ML-r2SCAN meta-GGA predicts that crystalline VW on amorphous HfO2 (remark: a learned potential made the glass) has an ideal work of separation with unrelaxed surfaces of 3.23 J/m². ML-r²SCAN with HSE06 band edges predicts that F on S's site in Cu2Ag4Bi3Sb3Se6S6 (P21/m) (remark: further charges may be stable) has an acceptor ionization energy (0/-1) of 0.99 eV. ML-r²SCAN with HSE06 band edges gives a chlorine atom occupying a thorium lattice site in ThNaCsF₆ (#147) (in the growth limit that most favours this defect) (remark: further charges may be stable) a midgap formation energy of 1.84 eV. ML-r²SCAN+U gives a neutral oxygen vacancy in Mo₂P₄O₁₅ (#4) (at the O-rich extreme) a defect formation energy of 3.34 eV. ML-HSE06 hybrid DFT gives In₃LiP₂Se₂ (#107) an estimated band gap of 1.57 eV. ML-r2SCAN meta-GGA gives PdNi₃TiYbHfAs₄ (#6) an intraband plasma frequency of 1.58 eV. ML-DD-RSH-CAM predicts that an antimony atom occupying a molybdenum lattice site in MoScZnS₄ (#74) (remark: further charges may be stable) has a (+1/0) CTL above the VBM of 1.21 eV. ML-r²SCAN on a learned potential's paths gives Ca migration by the vacancy mechanism in Ba2Ca7 (P-31m) (path: the easiest) a migration energy ΔE_m of 0.41 eV. ML-r²SCAN+U gives PdNi₈Zn₇O₁₆ (#166) (remark: without LO-TO splitting) an ω_max(Γ) of 591 1/cm. ML-r2SCAN meta-GGA predicts that the (100) surface plane of GaCdAsO (#31) has a surface formation energy of 0.57 J/m². ML-r²SCAN with HSE06 band edges gives ZrNi on an InGaAs₂ (110) substrate (remark: this method failed a lab check) an electron barrier height of -0.16 eV. ML-r2SCAN meta-GGA predicts that the (012) surface of TaNiB (Pnma) has a work function Φ of 4.48 eV. ML-r2SCAN meta-GGA predicts that InZn₂Al₂ZrY₄ (#6) has an intraband plasma frequency of 2.33 eV. ML-r²SCAN+rVV10 predicts that PuBr3-type DyCl₃ (010) covered by orthorhombic TiGe₂ (111) (remark: this method failed a lab check) has a W_sep of 0.21 J/m². ML-r2SCAN meta-GGA predicts that Ba3FeSbO7 (P21) has a r2SCAN electronic dielectric constant of 4.11. ML-r2SCAN meta-GGA gives the (11-24) surface plane of Mo₃YN₆ (#182) a work function Φ of 5.00 eV.